ML estimates for real and hypothetical materials.

According to ML-r²SCAN, Au4Ca5 in P21/c, no. 14 has an absorption of a small sphere in water (700 to 1350 nm) of 5.13 μm²/μm³.

According to ML-r²SCAN, TaSc in I41md has an absorption of a small sphere in water (700 to 1350 nm) of 4.55 μm²/μm³.

According to ML-r2SCAN+rVV10, ScBi2Rh2 in Cmcm has an absorption of a small sphere in water (700 to 1350 nm) of 4.67 μm²/μm³.

At the ML-r²SCAN level, CuLaCaSi3 in Fmmm, no. 69 shows an absorption of a small sphere in water (700 to 1350 nm) of 6.09 μm²/μm³.